At the ML-r²SCAN+rVV10 level, Cd₂H₂₁C₂₈S₃N₂₂O (P1̄) shows a predicted least direct gap of 1.77 eV. According to ML-r2SCAN, ZnLa₂Ge (Pmmn) has a predicted band gap with spin-orbit coupling of 0.00 eV. At the ML-r²SCAN and HSE06 level, RaCu2(PaO4)2 (P21/c) shows a strongest infrared line's intensity of 1918 km/mol. At the ML-r2SCAN level, CaZn₄O₅ (P3m1) shows a largest shear d of 28.1 pC/N. At the ML-r²SCAN+rVV10 shifted to the HSE06 gap level, Se10H7I2NO (C2) shows an onset of direct absorption at 1 per μm of 2.19 eV. According to ML-HSE06, K₄HfTe₄ (P2₁/c) has a predicted least direct gap of 3.05 eV. At the ML-r2SCAN level, SrAlGeH (P3m1) shows an electron mass (along c) of 0.90 m_e. According to ML-r²SCAN with HSE06 band edges, a NbIr₃/SiGe(001) stack (remark: this method failed a lab check) has a hole barrier of 0.31 eV. According to ML-r²SCAN shifted to the HSE06 gap, CaC₄O₂F₂ (P2/c) has a refractive index at 589 nm of 1.76. At the ML-r²SCAN+rVV10 shifted to the HSE06 gap level, GdSbI6 (C2) shows an efficiency of an ideal solar cell 0.5 μm thick by direct absorption of 3.3 %. According to ML-r2SCAN, MgFeRhP₂ (I4̄m2) has a longitudinal sound speed of 6.16 km/s. At the ML-r²SCAN+U level, NiNb₂Ti₃(PO₄)₆ (P1) shows a Young's modulus of 136 GPa. According to ML-r2SCAN, CaYAgAu (F-43m) has a longitudinal sound speed of 3.59 km/s. At the ML-r²SCAN+U shifted to the HSE06 gap level, ThV₂CrFeO₈ (P6₃/mmc) shows a refractive index at long wavelengths of 2.35. At the ML-r2SCAN level, Y₅ScSi₂C₂ (Immm) shows an interband ε2 (2 eV) of 15.7. According to ML-r2SCAN, Sr₄Li₈Sn₃Ge (P2/m) has an absorption of a small sphere in water (400 to 700 nm) of 16.2 μm²/μm³.